## Ni(001)–LiYF$_4$(101) interface
ML-r2SCAN+rVV10 results
remark: this method failed a lab check
interfacial cleavage energy: 0.6 J m-2

## Ti$_2$MoSe(0001) surface (No. 194)
ML-GGA-PBEsol results
surface energy γ: 1.3 J m-2

## amorphous Si58Al27Sc15 oxynitride with 23% N
ML-r²SCAN results
remark: a learned potential made the glass
predicted bandgap with tail states: 3.3 eV

## hexagonal VB$_2$(10-12)/orthorhombic K$_2$SO$_4$(001) interface
ML-r2SCAN+rVV10 with HSE06 band edges results
remark: this method failed a lab check
Schottky barrier height for electrons: 2.0 eV

## Fe$_{15}$Ir$_{22}$Pt$_2$Rh$_2$W$_3$ (No. 166)
ML-r²SCAN results
room-temperature resistivity: 38 μΩ·cm

## interface between Zr$_3$Mn and amorphous ZrO$_2$
ML-r²SCAN results
remark: a learned potential made the glass; this method failed a lab check
effective workfunction Φ$_{eff}$: 3.7 eV

## Ce$_3$Cu$_3$Sn$_3$F$_2$ (No. 189)
ML-r²SCAN results
G-modulus: 42 GPa

## MgCN$_2$ (No. 166)
ML-r²SCAN results
mean κ$_{lat}$ at room temperature with no phonon–isotope scattering (r2SCAN phonon BTE): 26 W/m·K

## Pt$_3$Ga$_5$ (No. 87)
ML-r²SCAN results
incompressibility: 139 GPa

## amorphous Si-Ca-O (cation ratio Si:Ca = 64:36)
ML-r2SCAN+rVV10 results
remark: a learned potential made the glass
E$_{form}$: -3.1 eV per atom

## Li$_2$HgSnSe$_3$S (No. 166)
ML-DD-r2SCANH with spin-orbit coupling results
predicted energy gap: 1.4 eV

## Ba$_3$BiBr$_3$ (No. 221), neutral Br vacancy defect, Br-rich
ML-r2SCAN+rVV10 results
E$_f$: 4.2 eV

## hexagonal Ta$_2$AlC(0001)/corundum-type Cr$_2$O$_3$(0001) interface
ML-r2SCAN+rVV10 with HSE06 band edges results
remark: this method failed a lab check
Schottky barrier height for electrons: 1.2 eV

## amorphous Si79P21
ML-r²SCAN results
remark: a learned potential made the glass
E$_{form}$: 0.1 eV per atom

## Sc2ZnMoS2O11 (R32), (10-10) surface, from the bulk band edges
ML-r²SCAN results
valence band maximum below the vacuum level: 6.0 eV

## Lu$_3$TaTi$_{14}$Ru$_7$O$_{49}$ (No. 49)
ML-r2SCANh results
ion-clamped dielectric constant: 6.7